ordered AlSb0.75As0.25 [P-43m], aluminum vacancy diffusion, ion charge: 3, path: the easiest | ML-r2SCAN+rVV10 on a learned potential's paths | migration energy barrier: 1.63 eV
Cu2 Ge1 Mg1 Se4 [I-4], diffusion of interstitial germanium, ion charge: 1, path: the easiest | ML-HSE06 on a learned potential's paths | migration energy barrier: 0.65 eV
stannite Ag2CoSnS4, silver vacancy diffusion, ion charge: 1, path: the easiest | ML-HSE06 on a learned potential's paths | migration energy barrier: 0.55 eV
Ag1 La5 Si3 [P-62m], diffusion of interstitial lanthanum, path: the easiest | ML-r2SCAN on a learned potential's paths | migration energy barrier: 0.50 eV
Ba2 Lu1 O5 [P2/c], lutetium vacancy diffusion, ion charge: 2, path: the easiest | ML-r2SCAN on a learned potential's paths | migration energy barrier: 2.11 eV
MgAl6In2Se10S3 [P21/c], Mg migration by the vacancy mechanism, charge: 2, path: the easiest | ML-r2SCAN+rVV10 on a learned potential's paths | migration energy barrier: 1.38 eV
Lu1 N1 O4 [I-4], oxygen vacancy diffusion, ion charge: -2, path: the easiest | ML-r2SCAN on a learned potential's paths | migration energy barrier: 0.62 eV
Ba1 Ce1 O9 Si3 [P-1], diffusion of interstitial barium, ion charge: 2, path: the easiest | ML-HSE06 on a learned potential's paths | migration energy barrier: 1.40 eV
ordered Ga0.75In0.25P [P-43m], diffusion of interstitial indium, ion charge: 3, path: the easiest | ML-r2SCAN on a learned potential's paths | migration energy barrier: 0.88 eV
C10H17N5O5 [P21], O migration by the vacancy mechanism, charge: -2, path: the easiest | ML-HSE06 on a learned potential's paths | migration energy barrier: 1.13 eV
Ti3VSb4 [Pm-3m], Sb migration by the vacancy mechanism, path: the easiest | ML-r2SCAN on a learned potential's paths | migration energy barrier: 1.25 eV
Co2 Nd1 Si2 [I4/mmm], diffusion of interstitial silicon, path: the easiest | ML-r2SCAN on a learned potential's paths | migration energy barrier: 1.16 eV
Hg2Mo5PtO16 [P2/c], O migration by the vacancy mechanism, charge: -2, path: the easiest | ML-HSE06 on a learned potential's paths | migration energy barrier: 0.93 eV
Mg3 S8 V2 [Cmce], magnesium vacancy diffusion, ion charge: 2, path: the easiest | ML-r2SCAN on a learned potential's paths | migration energy barrier: 0.82 eV
Cu3 Hg2 O1 S4 [I-4m2], copper vacancy diffusion, ion charge: 2, path: the easiest | ML-HSE06 on a learned potential's paths | migration energy barrier: 0.74 eV
Bi2 S3 [C2/m], sulfur vacancy diffusion, ion charge: -2, path: the easiest | ML-r2SCAN+rVV10 on a learned potential's paths | migration energy barrier: 0.92 eV
In1 Mg1 Mo1 O4 [Imma], diffusion of interstitial oxygen, ion charge: -2, path: the easiest | ML-r2SCAN+U on a learned potential's paths | migration energy barrier: 0.56 eV
TiGa4 [Im-3m], Ga migration by the interstitial mechanism, path: the easiest | ML-r2SCAN on a learned potential's paths | migration energy barrier: 0.23 eV
Ba1 P2 Ru2 [I4/mmm], barium vacancy diffusion, path: the easiest | ML-r2SCAN on a learned potential's paths | migration energy barrier: 1.51 eV
Mo1 Ni4 P1 [Cmcm], diffusion of interstitial nickel, path: the easiest | ML-r2SCAN on a learned potential's paths | migration energy barrier: 0.61 eV
Ca1 O3 Zr1 [Pnma], calcium vacancy diffusion, ion charge: 2, path: the easiest | ML-HSE06 on a learned potential's paths | migration energy barrier: 2.78 eV
Al1 Ga2 Sb3 [I-4m2], diffusion of interstitial antimony, path: the easiest | ML-r2SCAN on a learned potential's paths | migration energy barrier: 0.42 eV
fcc Ti, diffusion of interstitial titanium, path: the easiest | ML-r2SCAN on a learned potential's paths | migration energy barrier: 0.24 eV
Na2MgSiSe2S2 [C2], Na migration by the vacancy mechanism, charge: 1, path: the easiest | ML-HSE06 on a learned potential's paths | migration energy barrier: 0.26 eV
Cu1 O3 Tc1 [Cc], copper vacancy diffusion, ion charge: 2, path: the easiest | ML-HSE06 on a learned potential's paths | migration energy barrier: 0.94 eV
Li3 O4 Ta1 [I-43m], lithium vacancy diffusion, ion charge: 1, path: the easiest | ML-r2SCAN on a learned potential's paths | migration energy barrier: 0.52 eV
As1 La1 Te1 U1 [R3m], diffusion of interstitial tellurium, path: the easiest | ML-r2SCAN+rVV10 on a learned potential's paths | migration energy barrier: 0.53 eV
B3 CaSe, diffusion of interstitial selenium, path: the easiest | ML-HSE06 on a learned potential's paths | migration energy barrier: 0.45 eV
Er2 S5 Sn1 [Imm2], diffusion of interstitial erbium, ion charge: 2, path: the easiest | ML-HSE06 on a learned potential's paths | migration energy barrier: 1.54 eV
Ba2 Hf1 S4 [I4/mmm], diffusion of interstitial sulfur, path: the easiest | ML-r2SCAN+rVV10 on a learned potential's paths | migration energy barrier: 0.49 eV
Mo1 Ru3 [P63/mmc], ruthenium vacancy diffusion, path: the easiest | ML-r2SCAN on a learned potential's paths | migration energy barrier: 1.90 eV
Mg2ZrO4 [Pbam], Mg migration by the vacancy mechanism, charge: 2, path: the easiest | ML-HSE06 on a learned potential's paths | migration energy barrier: 0.79 eV